Machine-learning estimates, not calculations

Within ML-HSE06, As on the O site paired with Y replacing a Zr atom in HfZrO4 (space group Pc) (an ordered alloy) is found to have a binding energy of the neutral pair of 2.31 eV. C in place of one Si atom paired with Ca at a Si site in alpha-quartz SiO2 (space group P3221) was studied in ML-HSE06, where its binding energy (positive if they attract) (C_Si(0) + Ca_Si(-1) → C_Si–Ca_Si(-1)) equals 1.54 eV. A complex of Li at a site normally held by Al and Sr on the Al sublattice at nearest-neighbour separation in θ-Al2O3 was studied in estimated HSE06, where its binding energy of the -3 complex equals -0.73 eV. Re on Hf's site next to interstitial F in m-HfO2 was studied in surrogate HSE06, where its pair binding energy at total charge 0 equals 0.32 eV.